Compound & Space group & Theory & Solar absorptance of an opaque sample [%] \\
\hline
hexagonal MgRhAl & P$\bar{6}$2m, hexagonal & ML-r2SCAN & 33.6 \\
Y3Cu2Zn9 & Immm & ML-r2SCAN & 33.6 \\
rhombohedral Sr$_{2}$CaPt$_{7}$Al$_{2}$ & R$\bar{3}$m, rhombohedral & ML-r2SCAN & 37.9 \\
SrLaSc2ZnSn & P3m1 & ML-r2SCAN & 48.0 \\
Y2CdTiN & P4/mmm & ML-r2SCAN & 51.1 \\
tetragonal LaSc$_{2}$Ir$_{2}$ & I4/mmm, tetragonal & ML-r2SCAN & 46.4 \\
tetragonal Ti$_{2}$Cu$_{4}$AgAl & P4/mmm, tetragonal & ML-r2SCAN & 47.4 \\
tetragonal LaMg$_{2}$NiSi & I4mm, tetragonal & ML-r2SCAN & 42.0 \\
tetragonal Ba$_{4}$ZrSb$_{5}$ & I4/mmm, tetragonal & ML-r²SCAN+rVV10 & 61.5 \\
La2Al2Co2SiAs3O6 & C2 & ML-r2SCAN & 72.0 \\
monoclinic Y$_{8}$CoIr$_{2}$ & C2/m, monoclinic & ML-r2SCAN & 46.6 \\
tetragonal ZrCuAl$_{5}$ & P4/mmm, tetragonal & ML-r2SCAN & 36.6 \\
YZr2In6Cu18Rh3 & Amm2 & ML-r2SCAN & 35.9 \\
hexagonal Tb$_{3}$RhIn$_{3}$Ge$_{2}$ & P$\bar{6}$2m, hexagonal & ML-r2SCAN & 50.1 \\
monoclinic Ag$_{4}$Ga$_{3}$Al & C2/m, monoclinic & ML-r2SCAN & 18.5 \\
hexagonal CaAl$_{14}$Zn & P$\bar{6}$m2, hexagonal & ML-r2SCAN & 12.9 \\